compound  symmetry  functional  result
C14H15NO5  P3m1  ML-r²SCAN+rVV10 shifted to the HSE06 gap  ideal solar cell efficiency for a 0.5 μm thick absorber with direct absorption only 0.2 %
Na6Hg4RuPt3Br24  P21212  ML-r2SCAN  r2SCAN Eg w/o SOC 0.85 eV